1. Y3Hf2Fe6Si3Ir3 [F-43m]: ML-r2SCAN real part ε_1 of the complex permittivity for 633 nm light 4.7